# A fitted model's guesses for possibly hypothetical materials (not simulated directly)

Compound, Space group, Case, Method, Remark, Result
lanthanum aluminate, "Pnma, no. 62", "vacancy-mediated La self-diffusion, ion charge: 3, path: the easiest", ML-r2SCAN on a learned potential's paths, -, activation energy for migration 4.38 eV
CaYIn3Cu2Te7, "P2/m, no. 10", -, ML-r2SCAN+rVV10, -, heat of formation -0.73 eV per atom
Y2In on an AlN(000-1) substrate, -, -, ML-r2SCAN with HSE06 band edges, this method failed a lab check, ΦBn 2.21 eV
platinum, "Im-3m, no. 229", dilute solid solution of tin, ML-r2SCAN, -, E_sol relative to the pure solute element -1.42 eV
"Na(110)/CaS(100), coincidence cell 2", -, -, ML-r2SCAN+rVV10 with HSE06 band edges, this method failed a lab check, ΦBn 0.37 eV
Y6MnBi2, "P-62m, no. 189", (21-30) surface plane, ML-r2SCAN, -, r²SCAN ΔE_ads(F) -3.45 eV
Ni2O, Pn-3m, -, ML-r2SCAN+U, -, electron effective mass m* 1.25 m_0
Sc7Mn2In8Sn7Pt5, Pmmm, -, ML-PBEsol, -, G-modulus 48.0 GPa
Ca3ZnFe4S10, "Pca21, no. 29", -, "ML-r2SCAN, quasi-harmonic to first order", -, direction-averaged linear expansion coefficient αL(300 K) computed with the r2SCAN functional 11.5 ppm/K
Pb4HoRu3Se14, "R-3m, no. 166", (10-14) surface plane, ML-r2SCAN, -, γ_surf 0.42 J m⁻²
Ge16H14IN5, "P21, no. 4", -, ML-r2SCAN+rVV10, -, effective mass of a hole (m*h) 1.58 m_0
KZnBi, P4/nmm, (102) surface, ML-r2SCAN, -, γ_surf 0.24 J m⁻²